Surrogate-model predictions

ML-estimated HSE06 predicts that La on In's site next to Zn on In's site in bixbyite In2O3 [Ia-3] (remark: shallow levels aren't counted) has a E_C − ε(0/-1) of 1.55 eV.
surrogate HSE06 gives the first-neighbour pair formed by the C-on-O substitution and Si substituting for La in hexagonal La2O3 (remark: shallow levels aren't counted) a depth of the +7/+5 level below the CBM of 3.19 eV.
ML-HSE06 predicts that a Br_Te substitution paired with substitutional P on the Te sublattice in zinc-blende CdTe has a binding energy, neutral complex from neutral partners of 1.89 eV.
surrogate HSE06 predicts that a complex of N on the O sublattice and Lu occupying one Ga site at nearest-neighbour separation in β-Ga2O3 has an association energy for Lu_Ga(0) + N_O(+2) → Lu_Ga–N_O(+2) of -0.37 eV.
ML-HSE06 gives the Cu_i defect immediately neighbouring Zr occupying one Si site in sinoite (Si2N2O) (remark: shallow levels aren't counted) a -1/-3 charge-state transition energy above the VBM of 6.45 eV.
estimated HSE06 gives a nearest-neighbor pair of an extra, interstitial fluorine atom and scandium in place of one silicon atom in α-quartz SiO2 (remark: shallow levels aren't counted) a ε(+1/0) above the valence band maximum of 0.38 eV.
ML-estimated HSE06 predicts that the first-neighbour pair formed by N at an interstitial site and the C_N substitutional defect in wurtzite GaN has an energy released by the reaction C_N(-1) + N_i(+1) → C_N–N_i(0) of 1.38 eV.
ML-HSE06 predicts that In substituting for Be immediately neighbouring P occupying one Be site in wurtzite BeO [P63mc] has a binding energy of the neutral pair of 3.01 eV.
ML-estimated HSE06 predicts that the Na_Si-Sn_Si complex in β-Si3N4 (remark: shallow levels aren't counted) has a transition level above valence band (-1/-2) of 2.28 eV.
surrogate HSE06 predicts that Be substituting for Al next to Se substituting for N in wurtzite AlN [P63mc] has a pair binding energy for a Fermi level at the conduction band's bottom of 1.23 eV.
ML-predicted HSE06 predicts that In in place of one Zn atom next to a C interstitial in zinc-blende ZnSe [F-43m] has an association energy for In_Zn(+1) + C_i(+2) → In_Zn–C_i(+3) of -0.8 eV.
ML-predicted HSE06 predicts that Cd on In's site next to interstitial Cu in zinc-blende InP has a neutral complex dissociation energy of 1.83 eV.
ML-r2SCAN gives interstitial Ru atoms, q = +1 in InGaAs2 [P-4m2] (ordered zinc-blende) a migration energy of 0.55 eV.
surrogate HSE06 predicts that a Cd_Hf substitution paired with an In atom occupying a Hf site in baddeleyite-type HfO2 has a binding energy of the complex formed via Cd_Hf(0) + In_Hf(-1) → Cd_Hf–In_Hf(-1) of 0.52 eV.
ML-predicted HSE06 gives strontium at a tungsten site paired with a sodium atom at an interstitial site in tungstenite (WS2) [P63/mmc] a binding energy of the complex formed via Sr_W(-2) + Na_i(+1) → Sr_W–Na_i(-1) of 1.01 eV.
ML-HSE06 predicts that nitrogen in place of one carbon atom next to zinc in place of one carbon atom in 4H-SiC has a binding energy for all-neutral constituents of 2.87 eV.
ML-estimated HSE06 predicts that the 1NN complex of Cl at an interstitial site with Li at an interstitial site in zinc-blende GaAs (remark: shallow levels aren't counted) has a ε(+2/0) − E_V of 0.41 eV.
surrogate HSE06 gives Na on Zr's site next to Se on O's site in zircon, ZrSiO4 (remark: shallow levels aren't counted) a ε(+3/+2) above the valence band maximum of 0.55 eV.
surrogate HSE06 gives a complex of As in place of one B atom and Na at a B site in bulk hexagonal BN a charge-conserving binding energy for As_B(+2) + Na_B(0) → As_B–Na_B(+2) of 1.26 eV.
ML-predicted HSE06 predicts that Be replacing a Zn atom paired with Cl replacing a Te atom in zinc-blende ZnTe (remark: shallow levels aren't counted) has a +1/-1 ionization level above the VBM of 1.75 eV.
ML-estimated HSE06 predicts that C on Ga's site next to O on Sb's site in cubic GaSb has a binding energy (positive if they attract) (C_Ga(+1) + O_Sb(+1) → C_Ga–O_Sb(+2)) of 0.46 eV.
estimated HSE06 predicts that the N-on-O substitution immediately neighbouring As at a site normally held by Ti in anatase TiO2 has a binding energy (attraction positive) for As_Ti(-1) + N_O(-1) → As_Ti–N_O(-2) of 0.24 eV.
surrogate HSE06 predicts that interstitial Be next to interstitial Na in B4 ZnO has a pair binding energy at total charge +1 of -0.47 eV.
ML-HSE06 predicts that fluorine in place of one oxygen atom next to iron in place of one tin atom in tetragonal SnO has a pair binding energy for a Fermi level at the valence band's top of -0.26 eV.
surrogate HSE06 gives an extra O atom between lattice sites directly beside Sc occupying one Al site in α-Al2O3 a pair binding energy (Sc_Al(0) + O_i(0) → Sc_Al–O_i(0)) of 0.6 eV.
surrogate HSE06 gives N at a site normally held by Si and substitutional B on the Ge site side by side in SiGe, ordered as zinc blende (the real alloy is random) a neutral binding energy of 0.57 eV.
ML-predicted HSE06 gives W at a Zr site next to a Mn atom at an interstitial site in baddeleyite (ZrO2) an energy gain upon W_Zr(+2) + Mn_i(+2) → W_Zr–Mn_i(+4) of -0.48 eV.
surrogate HSE06 gives the I_O-Sc_Al complex in rhombohedral LaAlO3 [R-3c] a binding energy with pair and constituents neutral of 0.23 eV.
surrogate r2SCAN predicts that interstitial W diffusion in ZnS [F-43m] (zinc-blende, charge 0) has a migration barrier of 1.16 eV.
surrogate HSE06 gives the first-neighbour pair formed by Sb substituting for Mo and an interstitial F atom in 2H-MoS2 [P63/mmc] (remark: shallow levels aren't counted) a transition level above valence band (-1/-2) of 0.3 eV.
ML-predicted HSE06 gives Hf on Y's site next to Sc on Y's site in cubic Y2O3 [Ia-3] a charge-neutral pair binding energy of 0.19 eV.
estimated HSE06 predicts that the first-neighbour pair formed by O occupying one Si site and C occupying one Si site in diamond cubic Si [Fd-3m] has a binding energy (positive if they attract) (C_Si(0) + O_Si(-1) → C_Si–O_Si(-1)) of 1.18 eV.